# Approximate values from a learned model for materials that may not exist (not simulated directly)

Crystal, Space group, Theory, Lattice vibrational free energy at 298 K [meV per atom]
Y2HfTe5, #62, ML-DFT (r2SCAN), -54
Sr3Ti2O7, #139, ML-DFT (r2SCAN), 25
BaCaAuSb, #216, ML-r2SCAN+rVV10, -81
ScGe4Au, #69, ML-DFT (r2SCAN), -38
Cs3Er2I9, #194, ML-r2SCAN+rVV10, -99
CuZn2F6, #136, ML-r2SCAN+U, 12
DyMoAs4, #55, ML-DFT (r2SCAN), -22
SbI3, #148, ML-r2SCAN+rVV10, -87
Ag2(InF3)4SeO4, #114, ML-r2SCAN+rVV10, 11
ZnN3, #12, ML-DFT (r2SCAN), 52
TiBeSi, #62, ML-DFT (r2SCAN), 50
RhPO4, Imma, ML-DFT (r2SCAN), 78